Machine-learning estimates, not calculations

{"compound": "α-Al2O3", "space_group": "R-3c", "system": "Fe on Al's site next to interstitial F", "method": "ML-HSE06", "remark": "shallow levels aren't counted", "location of ε(+1/0) above the valence band edge [eV]": 1.03}